Surrogate-model predictions

4H-SiC, extra, interstitial N atom beside Ag in place of one C atom by surrogate HSE06 -> energy released by the reaction Ag_C(-1) + N_i(-1) → Ag_C–N_i(-2) 1.28 eV
monoclinic HfO2, complex of B on the Hf sublattice and Lu occupying one Hf site at nearest-neighbour separation by ML-HSE06 -> binding energy (Fermi level at mid-gap) 0.16 eV